Rough figures, taken from calculations and perturbed at random.

Within the approximate dielectric-dependent hybrid + SOC approximation, the valence band discontinuity ΔEv (positive if higher in the first layer) for SrSnO3/SrHfO3 (substrate: LaInO3(001)) takes the value 0.05 eV.
Turning to a Σ11(113) GB in Ir with substitutional S at the compressed site (3× supercell), the approximate LDA (Quantum ESPRESSO, on a learned potential's structure) segregation energy per defect amounts to about -0.15 eV.
The predicted energy at the top of the highest solute-atom jump for C-vacancy-assisted migration of C-site O in 4H-silicon carbide (charge state 0), using approximate r2SCAN, is 2.59 eV.
Approximate r²SCAN+rVV10 with HSE06 band edges valence band discontinuity ΔEv (positive if higher in the film) for a Zn2SnO4(001) [spinel (100)]/SrS(100) heterostructure: -0.99 eV.
Approximate r2SCAN | O-vacancy-assisted migration of O-site F in tetragonal STO (charge state +3) (remark: The guest and the vacancy have formal charges of one sign, so they may repel, and be kept together only by the definition) | energy at the top of the highest solute-atom jump | about 0.90 eV
The approximate r²SCAN+rVV10 with HSE06 band edges prediction for the φBp of Im-3m Li(100) on R-3c FeBO3(10-14) (remark: this method failed a lab check: a barrier's change between two metals on one substrate) is 2.8 eV.
